Surrogate-model predictions

Ge, (Ga(Ge) + Te(Ge)) complex | ML-estimated HSE06 hybrid DFT | pair binding energy for neutral pair from neutral constituents (positive means attraction): 1.58 eV